Machine-learning estimates

rhombohedral AlCrF9Y (space group R-3c) by ML-PBEsol+U → low-frequency dielectric constant 5.63
glassy Ga0.48P0.34Zr0.18 by ML-DFT (r2SCAN) (remark: a learned potential made the glass) → mass density ρm 5.28 g/cm³
SrAl11Pd3Au8 (space group Pc) by ML-DFT (r2SCAN) → shear modulus μ 43.8 GPa
monolayer GaS on Rh(111) by ML-r2SCAN+rVV10 → unrelaxed work of separation W_sep 1.23 J/m²
ScSb2Al4 (space group I4/mmm), (101) surface by ML-DFT (r2SCAN) → E_surf 0.61 J/m²
Nb0.74Hf0.17W0.05Si0.04O2.42 glass by ML-r2SCAN+rVV10 (remark: a learned potential made the glass) → E_form -2.94 eV/atom
tetragonal Ca2CoNPd (space group P4/mmm), (112) surface plane by ML-DFT (r2SCAN) → E_surf 1.13 J/m²
monoclinic Ba9Cu2O14Zn4 (space group C2/m), interchange of one Cu atom and one Zn atom, charge: 0 by ML-DFT (r2SCAN) → energy cost of swapping two nearby atoms 1.23 eV
Ag(111) coating on BaO-terminated BaZrO3(001) (cubic perovskite structure) by ML-r2SCAN+rVV10 with HSE06 band edges → n-type barrier height 2.46 eV
Sb dissolved in Cu at 700 K by ML-DFT (r2SCAN) → grain boundary segregation free energy -0.72 eV
amorphous Fe62Mo25B9W4 by ML-DFT (r2SCAN) (remark: a learned potential made the glass; the modulus is about 15% above a fully relaxed glass's) → Young's modulus 161 GPa
1L-Bi2Te3/Cd(0001) by ML-r2SCAN+rVV10 with HSE06 band edges (remark: this method failed a lab check) → n-type barrier height -0.80 eV